# A fitted model's guesses (not simulated directly)

According to ML-r2SCAN+rVV10, triclinic K4H3N7O21 in P1 has a predicted band gap of 3.36 eV. At the ML-r2SCAN+rVV10 level, 93GeO2–7Al2O3 glass (mol%) (remark: a learned potential made the glass) shows a density of 3.57 g/cm³. At the ML-r2SCAN+rVV10 level, Sb24As6Se43Te27 glass (remark: a learned potential made the glass) shows a formation energy of -0.05 eV/atom. According to ML-r2SCAN meta-GGA, Sc3Zr4N8 in C2/m has a formation energy of -1.96 eV/atom. At the ML-r2SCAN meta-GGA level, a (001) slab of monoclinic ZnNi in C2/m shows a work function of 4.38 eV. At the ML-r2SCAN meta-GGA level, Sr2(OH)2IBr in Cm shows a formation energy of -2.12 eV/atom. According to ML-r2SCAN+rVV10 with HSE06 band edges, ZrMo2(100) (Fd-3m) deposited on Si2N2O(010) (Cmc2_1), coincidence cell 3 (remark: this method failed a lab check) has an electron barrier of 3.43 eV. At the ML-HSE06 hybrid DFT level, hexagonal FeCuLu2O5 in P-6m2 shows an electronic permittivity of 4.50.